Estimates, from a fitted model

Columns: ML-estimated lattice parameter a [angstroms]; ML-estimated thermal conductivity [W/(cm K)]; ML-estimated volume per atom [Å³]
LaAgS0.9Bi0.1O [P4/nmm] | 4.221 0.013 18.82
Lu0.29Dy0.71VO4 [I41/amd] | 7.20 0.068 13.29
Ta2Si3 [P4/mmm] | 4.065 0.20 14.74
FeEr6Sb2 [P-62m] | 7.98 0.022 25.8
Mo0.2Nb0.05Te0.15Ta0.2Ti0.2W0.2Si2 [P6222] | 5.066 0.13 14.57
ZrNi0.4Ir0.6Sb [F-43m] | 6.72 0.056 20.1
CrSb0.4P0.6 [P63/mmc] | 3.757 0.060 15.38
YGa1.78Sn0.22 [P6/mmm] | 5.273 0.14 21.2